| Crystal | Space group | Theory | Splitting of the top two valence bands [eV] |
|---|---|---|---|
| Bi2SeSBr2O6 | Iba2, No. 45 | ML-r2SCAN meta-GGA | 0.014 |
| Bi2Ga4S9 | P-3c1 | ML-r2SCAN meta-GGA | 0.012 |
| ordered SrSe0.75S0.25 | P2/c, No. 13 | ML-r2SCAN+rVV10 | 0.001 |
| Sr2CaB6O12 | R-3, No. 148 | ML-r2SCAN meta-GGA | 0.020 |
| AcLa4CrGa2O13 | C2, No. 5 | ML-r2SCAN meta-GGA | 0.322 |
| C16H14N2O4Zn | P-1, No. 2 | ML-r2SCAN+rVV10 | 0.029 |
| Ca3AlN3 | P63/m, No. 176 | ML-r2SCAN meta-GGA | 0.009 |
| TlKHfS3 | P21/m, No. 11 | ML-r2SCAN meta-GGA | 0.423 |
| CeZnPa2O8 | I-4m2, No. 119 | ML-r2SCAN meta-GGA | 0.100 |
| NH4CdBr3 | Pnma, No. 62 | ML-r2SCAN+rVV10 | 0.000 |
| Ca2RbO2Br | R-3m | ML-r2SCAN meta-GGA | 0.003 |
| BiGaO3 | R3c, No. 161 | ML-r2SCAN meta-GGA | 0.035 |
| Ba2TiS4 | P21/c, No. 14 | ML-r2SCAN+rVV10 | 0.001 |
| Sc4Cd3Fe3I3O24 | P63 | ML-r2SCAN meta-GGA | 0.001 |
| C16H13PrF2O3 | P-1 | ML-r2SCAN+rVV10 | 0.022 |
| Cs7Ag2SbPt3 | Cmcm | ML-r2SCAN+rVV10 | 0.029 |
| Rb3YBi2S6 | C2/m, No. 12 | ML-r2SCAN+rVV10 | 0.276 |
| C10H14O3Se2 | P21, No. 4 | ML-r2SCAN+rVV10 | 0.001 |
| C5H5CaIN6O | P21/c, No. 14 | ML-r2SCAN+rVV10 | 0.001 |
| Ba2Pt(CN)4Br2 | C2/c, No. 15 | ML-r2SCAN meta-GGA | 0.062 |
| PdP2O6 | C2/c | ML-r2SCAN meta-GGA | 0.014 |
| Ho5Re2O12 | C2/m, No. 12 | ML-r2SCAN meta-GGA | 0.828 |
| ordered WSe0.5S1.5 | P-6m2, No. 187 | ML-r2SCAN+rVV10 | 0.116 |
| MoSe3SBr | P-1 | ML-r2SCAN+rVV10 | 0.230 |
| K3LaBi2S6 | C2/m, No. 12 | ML-r2SCAN+rVV10 | 0.179 |
| Y2NbGe4N9 | Pbcm, No. 57 | ML-r2SCAN meta-GGA | 0.005 |
| Li5TlS4 | P21/m | ML-r2SCAN meta-GGA | 0.034 |
| Sb2TaBr6 | P-31m, No. 162 | ML-r2SCAN+rVV10 | 0.573 |
| KBrC4 | I4/mcm, No. 140 | ML-r2SCAN meta-GGA | 0.003 |
| ZnMgSe2 | I-42d | ML-r2SCAN meta-GGA | 0.000 |
| RbLi2InV2O8 | P-3m1, No. 164 | ML-r2SCAN meta-GGA | 0.003 |
| Se28H26N2O4Pb | C2 | ML-r2SCAN+rVV10 | 0.030 |